Surrogate-model predictions for materials that may not exist:

[ML-DFT (r2SCAN)] tetragonal IrFSi₂ (No. 123): interband ε2 at 1.25 eV = 10.5
[ML-DFT (r2SCAN)] orthorhombic Ni₈Tc₂Si (No. 65): absolute value of the spin polarization at EF = 4.5 %
[ML-DFT (r2SCAN)] Sm2PtS5 (Pbam), at 300 K: phonon frequency at which cumulative κ_lat reaches 50% of the total = 53.8 1/cm
[ML-r2SCAN shifted to the HSE06 gap] tetragonal Th₃Au₄Sn₄ (No. 121): predicted optical absorption onset relative to Eg = 0.390 eV
[ML-DFT (r2SCAN)] Na2Ta4Al2HgAu2 (R3): ε′(633 nm) = 5.2
[ML-r2SCAN+U] Gd2Te2O7 (I41/a): maximum phonon frequency = 740 1/cm
[ML-DFT (r2SCAN)] tetragonal Co₂PtGe (No. 131): logarithmic volume derivative of the magnetic moment = 0.88
[ML-r2SCAN+rVV10] monoclinic Ti₈AlBi₂ (No. 12): phonon free energy Fph(298 K) = -13 meV/atom